Estimates for ideal, clean interfaces

P-43m Cu3VS4(110) on Fm-3m Li2Se(110) / ML-predicted r2SCAN+rVV10 / work of separation W_sep 0.8 J m⁻²